Rough figures, taken from calculations and perturbed at random

When the first-neighbour pair formed by an interstitial Cu atom and a single Ba atom replacing Hf in monoclinic HfO2 in P21/c is calculated with approximate HSE06, the ε(-1/-3) referenced to the valence band edge is 4.89 eV. We ran approximate HSE06 on a vacancy left by a missing W atom as a nearest neighbour of the Nb-on-W substitution in tungstenite (WS2) in P63/mmc and found that its binding energy (positive if they attract) (Nb_W(-1) + v_W(0) → Nb_W–v_W(-1)) is 0.52 eV. When a nearest-neighbor pair of C in place of one O atom and an Al_Zr substitution in monoclinic ZrO2 in P21/c is calculated with approximate HSE06, the (+1/-3) level measured from the valence band maximum is 3.16 eV. When Mg on Si's site next to interstitial F in α-quartz SiO2 is calculated with approximate HSE06 (remark: Mg_Si–F_i(+2) can rearrange into a lower defect; the host may rearrange around Mg_Si–F_i(+2); Mg_Si–F_i can rearrange into a lower defect; the host may rearrange around Mg_Si(+1); a lower state of Mg_Si(+1) may be missing; F_i(+1) can rearrange into a lower defect; F_i can rearrange into a lower defect), the charge-conserving binding energy for Mg_Si(+1) + F_i(+1) → Mg_Si–F_i(+2) is 0.83 eV. When the 1NN complex of substitutional Cu on the Ga site with a vacancy left by a missing As atom in zinc-blende GaAs is calculated with approximate HSE06 (remark: the host may rearrange around Cu_Ga–v_As(-3)), the ε(-1/-3) − E_V is 1.5 eV. When Zn_B + V_B complex [-4] in cubic BN is calculated with approximate r2SCAN (remark: The guest and the vacancy have formal charges of one sign, so they may repel, and be kept together only by the definition), the migration energy (in all three dimensions) is 3.29 eV. We ran approximate HSE06 on As at a N site paired with Cd in place of one Ga atom in hexagonal GaN (remark: As_N–Cd_Ga can rearrange into a lower defect) and found that its 0/-1 level below the conduction band minimum is 1.47 eV. We ran approximate HSE06 on substitutional Ti on the Si site in the first coordination shell of H at an interstitial site in 4H-SiC and found that its binding energy of the neutral pair is 0.28 eV. When a nearest-neighbor pair of a vacant nitrogen site and a F_O substitution in orthorhombic Si2N2O is calculated with approximate HSE06 (remark: F_O–v_N(0) can rearrange into a lower defect; F_O–v_N can rearrange into a lower defect), the transition level above valence band (+2/0) is 2.03 eV. When a vacancy of Se next to a vacancy of Se in cubic ZnSe is calculated with approximate HSE06, the ε(+4/+2) − E_V is 0.58 eV. When an O interstitial beside Al at a Ga site in β-Ga2O3 in C2/m is calculated with approximate HSE06, the binding energy (positive if they attract) (Al_Ga(0) + O_i(0) → Al_Ga–O_i(0)) is 0.28 eV. When a nearest-neighbor pair of Bi on the Si site and substitutional Bi on the Si sublattice in diamond cubic Si in Fd-3m is calculated with approximate HSE06, the binding energy with pair and constituents neutral is -0.2 eV. We ran approximate r2SCAN on Cl_O–V_O pair in the +3 charge state in GeO2 in P42/mnm (rutile) (remark: The guest and the vacancy have formal charges of one sign, so they may repel, and be kept together only by the definition) and found that its long-range migration barrier (in all three dimensions) is 1.67 eV. We ran approximate HSE06 on the nearest-neighbour pair of a single Cl atom replacing O and one Cl atom in place of a host O atom in cuprite (Cu2O) and found that its energy gain upon Cl_O(+1) + Cl_O(+1) → Cl_O–Cl_O(+2) is -0.3 eV. We ran approximate r2SCAN on the Al_Sn-V_Sn pair in the -5 charge state in SnO2 in P42/mnm (rutile) (remark: The guest and the vacancy have formal charges of one sign, so they may repel, and be kept together only by the definition) and found that its migration energy (in all three dimensions) is 2.71 eV. We ran approximate HSE06 on a complex of an interstitial H atom and the V_O defect at nearest-neighbour separation in HfSiO4 in I41/amd and found that its location of ε(-2/-3) above the valence band edge is 6.91 eV.